Surrogate-model predictions

The La-on-Zr substitution next to a single In atom replacing Zr in monoclinic ZrO2 was studied in surrogate HSE06, where its binding energy evaluated at the host's own trapped hole's level equals 0.98 eV.

An oxygen interstitial beside a manganese interstitial in monoclinic HfO2 (P21/c) was studied in surrogate HSE06 (remark: shallow levels aren't counted), where its transition level above valence band (+4/+3) equals 0.83 eV.

The Sb_Si-Co_i complex in 4H-SiC (P63mc) was studied in estimated HSE06, where its binding energy for E_F pinned at the conduction band's bottom equals 0.66 eV.

Substitutional Li on the B sublattice next to Si substituting for B in bulk hexagonal BN was studied in ML-predicted HSE06 (remark: shallow levels aren't counted), where its +1/0 ionization level above the VBM equals 1.25 eV.

Within surrogate HSE06, F on O's site next to Li on In's site in c-In2O3 (remark: shallow levels aren't counted) is found to have a charge transition level (+2/+1) below the conduction band minimum of 2.38 eV.

Within estimated HSE06, Ga at a site normally held by Sn adjacent to a single Mg atom replacing Sn in rutile SnO2 is found to have an energy gain upon Ga_Sn(-1) + Mg_Sn(-2) → Ga_Sn–Mg_Sn(-3) of -0.73 eV.

Within surrogate HSE06, the nearest-neighbour pair of one Al atom in place of a host N atom and a vacancy on the Al sublattice in wurtzite AlN (P63mc) is found to have a binding energy for E_F pinned at the conduction band's bottom of -0.03 eV.

Within ML-predicted r2SCAN, W_i in the +3 charge state in orthorhombic Si2N2O is found to have a migration energy of 1.17 eV.

Within surrogate HSE06, the 1NN complex of Mn on the Al sublattice with one Zr atom in place of a host Al atom in α-Al2O3 (remark: shallow levels aren't counted) is found to have a -1/-2 thermodynamic level below the CBM of 0.73 eV.

Mg on Hf's site next to interstitial Cr in HfZrO4 (Pc) (an ordered alloy) was studied in ML-predicted HSE06 (remark: shallow levels aren't counted), where its CBM-referenced depth of ε(-1/-2) equals 1.24 eV.

Within ML-estimated HSE06, In on the Ga site next to a C_i interstitial in wurtzite GaN (remark: shallow levels aren't counted) is found to have a +1/0 charge-state transition energy above the VBM of 1.89 eV.

Within estimated HSE06, the nearest-neighbour pair of the Si interstitial and an extra Co atom between lattice sites in silicon is found to have a binding energy of the pair in charge state +1 of 1.04 eV.

A complex of B at a Ga site and Fe substituting for Ga in monoclinic Ga2O3 was studied in surrogate HSE06 (remark: shallow levels aren't counted), where its transition level above valence band (+2/+1) equals 0.33 eV.

The Mg_Zn-Na_i complex in zinc-blende ZnS was studied in ML-HSE06, where its binding energy (positive if they attract) (between neutral defects) equals 0.07 eV.

Within ML-predicted r2SCAN, the 0 state of interstitially diffusing S in LaAlO3 (R-3c) (rhombohedral) is found to have a migration barrier of 1.22 eV.

The F_Te-Mn_Cd pair in zinc-blende CdTe was studied in ML-HSE06, where its binding energy associated with F_Te(+1) + Mn_Cd(0) → F_Te–Mn_Cd(+1) equals 0.3 eV.

Si on O's site next to a vacancy of Zn in InGaZnO4 (P2/m) (an ordered alloy) was studied in surrogate HSE06, where its defect-pair binding energy for Si_O(+6) + v_Zn(0) → Si_O–v_Zn(+6) equals 4.99 eV.

The C-on-P substitution directly beside C occupying one In site in zinc-blende InP was studied in surrogate HSE06, where its neutral complex dissociation energy equals 2.1 eV.